# Output of a DFT surrogate for possibly hypothetical materials (not simulated directly)

We ran ML-hybrid DFT (HSE06) on a samarium atom occupying a nickel lattice site in Zr2FeNiSb2 (zirconium iron nickel antimonide) in R3m (remark: further charges may be stable; 4f levels left out) and found that its ε(+/0) − Ev is 0.84 eV.
When trigonal PPdMgO₆ in #163 is calculated with ML-DFT (r2SCAN), the plasma frequency is 1.35 eV.
When Cu₂CdSnTe₄(101) contacted by HfRu(110) is calculated with ML-r²SCAN+rVV10 with HSE06 band edges (remark: this method failed a lab check), the Schottky barrier Φn is 0.16 eV.
We ran ML-r²SCAN on a learned potential's paths on As diffusion via vacancies in monoclinic NbAs₂ (niobium diarsenide) in #12 (path: the easiest) and found that its Em is 0.77 eV.